Surrogate-model predictions

| crystal | system | method | remark | result |
|---|---|---|---|---|
| monoclinic HfO$_2$ | copper-selenium pair ($\mathrm{Cu_{Hf}}$–$\mathrm{Se_{O}}$) | estimated HSE06 | - | binding energy (positive if bound) for neutral defects 3.78 eV |
| 3C-SiC | boron-germanium pair ($\mathrm{B_{C}}$–$\mathrm{Ge_{Si}}$) | surrogate HSE06 | shallow levels aren't counted | transition level ε(+1/0) measured from the VBM 0.16 eV |